Neural-network predictions for materials that may not exist.

When Al2BMgN5Sr2 in P21/c is calculated with ML-r2SCAN meta-GGA, the formation energy per atom is -1.3 eV per atom. We ran ML-r²SCAN with hybrid band edges on the a-In0.6Ta0.4O1.9/ML MoS2 interface (remark: a learned potential made the glass; this method failed a lab check) and found that its conduction band offset (barrier for electrons) is 0.3 eV.